ML-TASK gives Li$_4$Mg$_2$GeSe$_2$ (#164) an estimated band gap of 1.5 eV.

ML-r2SCAN gives Pd$_6$Au$_2$Zn (#12) an estimated band gap of 0.0 eV.